Crystal & Symmetry & Case & Theory & Remark & Result \\
\hline
K$_{3}$TaTe$_{4}$ & Pmn2$_{1}$, no. 31 & K-on-Te antisite defect (K$_{\mathrm{Te}}$), in the growth that favours it most & ML-r2SCAN+rVV10 with HSE06 band edges & further charges may be stable & formation energy with Fermi level in mid gap 2.1 eV \\
CaO & Fm-3m & interstitial Se & an ML model of the study of a defect (r2SCAN, against HSE06's band edges) & further charges may be stable & defect's formation energy in mid-gap, under the growth that favours it 6.1 eV \\
Ga$_{4}$SnAs$_{2}$Te & P-3, no. 147 & Mg at an interstitial site (Mg$_{\mathrm{i}}$) & an ML model of the study of a defect (r2SCAN+rVV10, against HSE06's band edges) & further charges may be stable & defect's formation energy in mid-gap, under the growth that favours it 1.5 eV \\
Ag$_{2}$CdSnSeS$_{3}$ & Cm, no. 8 & substitutional Ba impurity at the Ag site (Ba$_{\mathrm{Ag}}$), in the growth that favours it most & ML-r2SCAN+rVV10 with HSE06 band edges & further charges may be stable & formation energy with Fermi level in mid gap 1.3 eV \\
SrBe$_{2}$N$_{2}$ & I4/mcm, no. 140 & substitutional P impurity at the N site (P$_{\mathrm{N}}$), in the growth that favours it most & ML-r2SCAN with HSE06 band edges & further charges may be stable & formation energy with Fermi level in mid gap 2.8 eV \\
copper(I) tetrathiomolybdate & P-42m, no. 111 & substitutional O impurity at the S site (O$_{\mathrm{S}}$), in the growth that favours it most & ML-r2SCAN+rVV10 with HSE06 band edges & further charges may be stable & formation energy with Fermi level in mid gap 0.9 eV \\
K$_{6}$Li$_{3}$DyAs$_{4}$ & Aem2, no. 39 & Li-on-K antisite defect (Li$_{\mathrm{K}}$), in the growth that favours it most & ML-r2SCAN+rVV10 with HSE06 band edges & further charges may be stable & formation energy with Fermi level in mid gap 0.3 eV \\
Ba$_{3}$LaBi$_{3}$ & Cmce, no. 64 & substitutional Gd impurity at the Bi site (Gd$_{\mathrm{Bi}}$) & an ML model of the study of a defect (r2SCAN+rVV10, against HSE06's band edges, with one trapped carrier's self-interaction removed) & further charges may be stable & defect's formation energy in mid-gap, under the growth that favours it 2.4 eV \\
TlNiBiS3 & P212121 & Ni on Bi's site, in the growth that favours it most & ML-r2SCAN with HSE06 band edges & further charges may be stable & formation energy with Fermi level in mid gap 1.0 eV \\
NbRuSb & F-43m & Sn on Sb's site, in the growth that favours it most & ML-r2SCAN with HSE06 band edges & further charges may be stable & formation energy with Fermi level in mid gap 0.2 eV \\
RbCd$_{4}$P$_{3}$ & R-3m, no. 166 & Cd self-interstitial (Cd$_{\mathrm{i}}$), in the growth that favours it most & ML-r2SCAN with HSE06 band edges & further charges may be stable & formation energy with Fermi level in mid gap 1.3 eV \\
LuVO$_{3}$ & R-3, no. 148 & N at an interstitial site (N$_{\mathrm{i}}$), in the growth that favours it most & ML-r2SCAN with HSE06 band edges & further charges may be stable & formation energy with Fermi level in mid gap 3.7 eV \\
yttrium orthovanadate & I4$_{1}$/a, no. 88 & substitutional Co impurity at the Y site (Co$_{\mathrm{Y}}$) & an ML model of the study of a defect (r2SCAN, against HSE06's band edges) & further charges may be stable & defect's formation energy in mid-gap, under the growth that favours it 1.7 eV \\
NaC$_{2}$O$_{2}$ & P2$_{1}$/c, no. 14 & O self-interstitial (O$_{\mathrm{i}}$) & an ML model of the study of a defect (r2SCAN, against HSE06's band edges) & further charges may be stable & defect's formation energy in mid-gap, under the growth that favours it 1.9 eV \\
SnO2 & P42/mnm & Al on Sn's site, in the growth that favours it most & ML-r2SCAN with HSE06 band edges & further charges may be stable & formation energy with Fermi level in mid gap 1.8 eV \\
LiCa$_{4}$YMg$_{2}$S$_{8}$ & C2/m, no. 12 & substitutional P impurity at the S site (P$_{\mathrm{S}}$), in the growth that favours it most & ML-r2SCAN with HSE06 band edges & further charges may be stable & formation energy with Fermi level in mid gap 1.2 eV \\
BaCd$_{3}$O$_{4}$ & Cmmm, no. 65 & vacant Ba site (Va$_{\mathrm{Ba}}$), in the growth that favours it most & ML-r2SCAN with HSE06 band edges & further charges may be stable & formation energy with Fermi level in mid gap 2.1 eV \\
InAl$_{4}$N$_{5}$ & I-4, no. 82 & Al self-interstitial (Al$_{\mathrm{i}}$), in the growth that favours it most & ML-r2SCAN+rVV10 with HSE06 band edges & further charges may be stable & formation energy with Fermi level in mid gap 5.6 eV \\
Bi$_{5}$Al$_{3}$Cl$_{12}$ & R-3c, no. 167 & vacant Al site (Va$_{\mathrm{Al}}$), in the growth that favours it most & ML-r2SCAN+rVV10 with HSE06 band edges & further charges may be stable & formation energy with Fermi level in mid gap 1.7 eV \\
Zn$_{2}$Cd$_{4}$HgS$_{7}$ & P-4m2, no. 115 & substitutional P impurity at the S site (P$_{\mathrm{S}}$), in the growth that favours it most & ML-r2SCAN+rVV10 with HSE06 band edges & further charges may be stable & formation energy with Fermi level in mid gap 1.7 eV \\
tellurium & R-3, no. 148 & substitutional N (N$_{\mathrm{Te}}$), in the growth that favours it most & ML-r2SCAN+rVV10 with HSE06 band edges & further charges may be stable & formation energy with Fermi level in mid gap 3.4 eV \\
FeAsS & P21/c & F on S's site, in the growth that favours it most & ML-r2SCAN with HSE06 band edges & further charges may be stable & formation energy with Fermi level in mid gap 2.4 eV \\
potassium hexafluoroarsenate & R-3m, no. 166 & substitutional O impurity at the F site (O$_{\mathrm{F}}$), in the growth that favours it most & ML-r2SCAN with HSE06 band edges & further charges may be stable & formation energy with Fermi level in mid gap 2.0 eV \\
SnTe$_{2}$Se$_{8}$ & P2, no. 3 & H at an interstitial site (H$_{\mathrm{i}}$) & an ML model of the study of a defect (r2SCAN, against HSE06's band edges, with one trapped carrier's self-interaction removed) & further charges may be stable & defect's formation energy in mid-gap, under the growth that favours it 1.1 eV \\